Crystal  Symmetry  Method  Electron band mass [m_e]
GeIrO6Ru  P42nm  ML-r²SCAN+U  3.7
Sr2V3O8(OH)  P1  ML-r²SCAN+U  7.7
C13H9BrN2  P-1  ML-r²SCAN+rVV10  5.5
Si(NH3)2Cl4·2NH3  Cmce  ML-r²SCAN+rVV10  0.52
Cs3InRb4S12Te4  P21/m  ML-r²SCAN+rVV10  1.32
GdZn2BAs2O2  P-3  ML-r2SCAN  0.54
BaCrHfO6  Pc  ML-r2SCAN  9.7
Ni2O6WZn  R3  ML-r²SCAN+U  3.5